Calculated results with some random noise added

crystal  space group  system  method  remark  result
Ga2O3  -  +4 state of Zr in interstitial configuration, β-phase  approximate HSE06  In r2SCAN a form with the displaced host atom further from the guest, or the host further rearranged, lies up to 0.2 eV below the lowest compact form  migration barrier (along [0 1 0]) 1.36 eV
monoclinic HfO2  -  nearest-neighbour pair of La on the Hf sublattice and Al at a site normally held by Hf  approximate HSE06  the host may rearrange around Al_Hf–La_Hf(0)  binding energy (positive if they attract) (Al_Hf(0) + La_Hf(0) → Al_Hf–La_Hf(0)) 2.03 eV
InGaAs2  P-4m2  C interstitial, q = 0, ordered zinc-blende, unpaired electrons: 2  approximate HSE06  The search reached its limit of time before it had tried every likely hop, so a lower path is likelier than usual; In r2SCAN, with 0 unpaired electrons, a form that isn't compact lies up to 0.2 eV below the one that the barrier counts from; In r2SCAN, at the highest saddle, a mostly filled level lies 0.22 eV above the host's conduction edge, so with that method's gap the defect may not hold this charge there; In HSE06 the form with 0 unpaired electrons is 0.08 eV lower, and its own barrier is 0.68 eV  kinetic barrier to long-range diffusion (within the (0 0 1) plane) 0.91 eV
WS2  P63/mmc  interstitial boron diffusion, bulk 2H, charge -1  approximate r2SCAN  -  rate-limiting migration barrier (within the (0 0 1) plane) 1.32 eV
zinc-blende GaAs  -  one In atom in place of a host Ga atom with one Cu atom in place of a host Ga atom as its nearest neighbour  approximate HSE06  -  E_B (neutral) 0.12 eV
HfZrO4  Pc  Mg substituting for Hf directly beside interstitial H, an ordered alloy  approximate HSE06  the host may rearrange around Mg_Hf–H_i(+2); a lower state of Mg_Hf–H_i(+2) may be missing; the host may rearrange around Mg_Hf(+1); a lower state of Mg_Hf(+1) may be missing  binding energy of the pair in charge state +2 0.91 eV
anatase TiO2  -  Mg at a Ti site beside an Al_Ti substitution  approximate HSE06  the host may rearrange around Al_Ti–Mg_Ti(+1); a lower state of Al_Ti–Mg_Ti(+1) may be missing; the host may rearrange around Mg_Ti(+1)  charge-conserving binding energy for Al_Ti(0) + Mg_Ti(+1) → Al_Ti–Mg_Ti(+1) 1.77 eV
Al2O3  R-3c  -2 state of S in interstitial configuration, corundum  approximate r2SCAN  -  migration barrier (in all three dimensions) 1.54 eV
zinc-blende InP  -  Co(i)^+1, unpaired electrons: 2  approximate r2SCAN  The search reached its limit of time before it had tried every likely hop, so a lower path is likelier than usual  migration barrier (in all three dimensions) 0.43 eV
α-quartz SiO2  -  P_Si-S_O complex  approximate HSE06  -  E_B (neutral) 0.51 eV
wurtzite AlN  -  one Zr atom in place of a host Al atom directly beside one B atom in place of a host Al atom  approximate HSE06  -  binding energy (positive if they attract) (B_Al(0) + Zr_Al(-1) → B_Al–Zr_Al(-1)) 0.84 eV
baddeleyite (ZrO2)  -  F on the O sublattice with the Zr vacancy as its nearest neighbour  approximate HSE06  the host may rearrange around F_O–v_Zr(+1); F_O–v_Zr can rearrange into a lower defect; the host may rearrange around v_Zr(0); v_Zr can rearrange into a lower defect  binding energy of the pair in charge state +1 -0.07 eV
wurtzite GaN  P63mc  manganese replacing a gallium atom  approximate HSE06  -  transition level above valence band (0/-1) 1.34 eV
zinc-blende SiGe  -  Si vacancy next to an extra, interstitial F atom, an ordered alloy  approximate HSE06  v_Si–F_i(+1) can rearrange into a lower defect; v_Si–F_i(0) can rearrange into a lower defect  ε(+1/0) − E_V 0.22 eV
zinc-blende ZnTe  -  Cr_int with charge +1, unpaired electrons: 5  approximate HSE06  -  energy barrier for diffusion (excluding formation) (in all three dimensions) 0.56 eV
bixbyite In2O3  Ia-3  W_In substitution beside C substituting for O  approximate HSE06  a level of C_O–W_In may be missing  binding energy (positive if they attract) (between neutral defects) 2.16 eV
4H-SiC  P63mc  As on Si's site next to Mg on Si's site  approximate HSE06  -  transition level above valence band (+1/0) -0.35 eV
diamond-cubic Ge  Fd-3m  In on Ge's site next to interstitial F  approximate HSE06  -  binding energy associated with In_Ge(-1) + F_i(-1) → In_Ge–F_i(-2) -0.46 eV
cubic Y2O3  -  one F atom in place of a host O atom with Ge on the Y sublattice as its nearest neighbour  approximate HSE06  some electrons of F_O–Ge_Y(-4) may be the host's own; the host may rearrange around F_O–Ge_Y(-4); some electrons of Ge_Y(-3) may be the host's own  binding energy (positive if they attract) (Fermi level at the conduction band's bottom) 1.15 eV
cubic diamond (C)  -  beryllium on the carbon site next to sulfur at a carbon site  approximate HSE06  -  fixed-charge binding energy for Be_C(-2) + S_C(+1) → Be_C–S_C(-1) 3.33 eV
bulk 2H-WSe2  -  vacancy on the W sublattice directly beside a single W vacancy  approximate HSE06  -  binding energy for v_W(0) + v_W(0) → v_W–v_W(0) 2.33 eV
diamond cubic Si  Fd-3m  Se on Si's site next to a vacancy of Si  approximate HSE06  -  reaction energy gain for Se_Si(+1) + v_Si(0) → Se_Si–v_Si(+1) 2.69 eV
rutile GeO2  P42/mnm  F on O's site next to Sb on Ge's site  approximate HSE06  -  binding energy evaluated at the conduction band's bottom 0.25 eV
orthorhombic Si2N2O  -  first-neighbour pair formed by the V_Si defect and a vacant O site  approximate HSE06  the host may rearrange around v_Si(-2); v_Si can rearrange into a lower defect  binding energy (positive if they attract) (Fermi level at mid-gap) 2.98 eV
litharge-type SnO  -  Ga-on-Sn substitution in the first coordination shell of one F atom in place of a host O atom  approximate HSE06  -  (+2/0) level measured from the valence band maximum 0.11 eV
ZnSe  F-43m  Zr migration by the interstitial mechanism, zinc-blende, charge +1, unpaired electrons: 3  approximate r2SCAN  The search reached its limit of time before it had tried every likely hop, so a lower path is likelier than usual; If the spin changes on the way, to 1 unpaired electrons, the barrier in r2SCAN could be as low as 0.78 eV  activation energy for migration (in all three dimensions) 1.89 eV
hexagonal La2O3  P-3m1  N on O's site next to interstitial H  approximate HSE06  -  binding energy of the complex formed via N_O(-1) + H_i(+1) → N_O–H_i(0) 1.26 eV
rutile SnO2  -  1NN complex of substitutional Al on the Sn site with In occupying one Sn site  approximate HSE06  -  binding energy (positive if they attract) (Al_Sn(0) + In_Sn(-1) → Al_Sn–In_Sn(-1)) -0.04 eV
MoS2  -  S-site N with an adjacent S vacancy [-1], bulk 2H, unpaired electrons: 2  approximate HSE06  -  migration energy (within the (0 0 1) plane) 2.53 eV
MgO  Fm-3m  Ga_Mg-Na_Mg complex  approximate HSE06  -  neutral-state association energy 6.16 eV
AlAs  -  interstitial Ru atoms [0], zinc-blende, unpaired electrons: 2  approximate r2SCAN  -  kinetic barrier to long-range diffusion (in all three dimensions) 1.26 eV